CaMn<sub>3</sub>AlV<sub>3</sub>Fe<sub>2</sub> [F-43m] | ML-DFT-r2SCAN | intraband plasma frequency: 2.35 eV